ML-r2SCAN+rVV10 predicts that the (011) surface of NaBiO2 (P21/c) has an E_vac − E_VBM of 4.57 eV.
ML-HSE06 hybrid DFT predicts that a-Al0.74Y0.26O0.782N0.479 (remark: a learned potential made the glass) has an estimated gap with tail states of 3.82 eV.
ML-r2SCAN+rVV10 gives AlCuCa2 (#160) an enthalpy of formation of -0.15 eV per atom.
ML-r2SCAN+D3 gives a-Ge37Si6S57 (remark: a learned potential made the glass) an energy of formation of -0.29 eV per atom.
ML-HSE06 + SOC gives the junction between InxGa1−xAs (x = 0.375) and AlxGa1−xAs (x = 0.6875) on In0.3125Al0.6875As(001) (remark: this method failed a lab check) a conduction band discontinuity ΔE_c (positive if higher in Al0.6875Ga0.3125As) of 0.68 eV.
ML-r2SCAN meta-GGA gives Ta3Ni2Ru4Rh3 (R3m) a plasma frequency ω_p of 3.44 eV.
ML-r2SCAN meta-GGA predicts that Rh15Zr8Lu4 (#12) has a G-modulus of 52 GPa.
ML-r2SCAN meta-GGA gives AgLaPoO (#129) a high-frequency dielectric constant of 8.8.
ML-r2SCAN meta-GGA predicts that Zr2CaO2 (#166) (remark: without LO-TO splitting) has an ω_max(Γ) of 468 1/cm.
ML-r2SCAN with HSE06's shift gives amorphous 38.3SiO2–38.3TiO2–14.2Al2O3–9.3B2O3 (mol%) (remark: a learned potential made the glass; this method failed a lab check) an estimated E_g (Tauc) of 4.49 eV.
ML-r2SCAN, from the Fermi surface predicts that BeSr3Li3 (#44) has a ⟨ω_p⟩ of 3.09 eV.
ML-r2SCAN+U and HSE06 predicts that MnSi2B2O8 (#62) has a static dielectric constant κ of 6.17.
ML-r2SCAN+rVV10 with HSE06 band edges predicts that hexagonal SrP (10-10) on top of cubic CaS (100) has a valence band discontinuity ΔE_v (positive if higher in SrP) of 2.03 eV.
ML-r2SCAN with HSE06's shift gives a-Ag28In26Se46 (remark: a learned potential made the glass; this method failed a lab check) an estimated E_g (Tauc) of 0.96 eV.
ML-r2SCAN+U predicts that LaCrP2O8 (#147) has a valence-band hole effective mass of 6.4 m_e.
ML-vdW-DF-cx predicts that CdZrK2BSe6 (#2) has an enthalpy of formation of -0.87 eV per atom.
ML-r2SCAN meta-GGA gives ordered HgTe0.25S0.75 (#189) an estimated band gap E_g of 0.00 eV.
ML-r2SCAN meta-GGA gives the V_{N} (q = 0) defect in YMg3N (#63) (in the nitrogen-rich limit) a formation energy E_f of 3.73 eV.
ML-r2SCAN meta-GGA predicts that the (010) AlSr2LiO4 surface (#31) has an E_vac − E_VBM of 3.86 eV.
ML-r2SCAN meta-GGA gives Ga2Pt (#62) a plasma frequency ω_p of 5.54 eV.
ML-r2SCAN with HSE06 band edges predicts that HfNi2Si2 on AlGaN2(10-10) (remark: this method failed a lab check) has an n-type Schottky barrier of 1.29 eV.
ML-HSE06 + SOC gives the junction between GaAs1−xSbx (x = 0.75) and Al0.6875Ga0.3125As0.4375Sb0.5625 on InP(001) (remark: this method failed a lab check) a valence band discontinuity ΔE_v (positive if higher in GaAs0.25Sb0.75) of 0.50 eV.
ML-r2SCAN with HSE06 band edges predicts that the V_{As} defect in Sn2MgBa2RbAs5 (#2) (remark: further charges may be stable) has a (+1/0) defect level above the top of the valence band of 0.75 eV.
ML-HSE06 + SOC predicts that the junction between ZnxCd1−xSe (x = 0.375) and GaAs on InP(001) (remark: this method failed a lab check) has a conduction band discontinuity ΔE_c (positive if higher in GaAs) of 0.08 eV.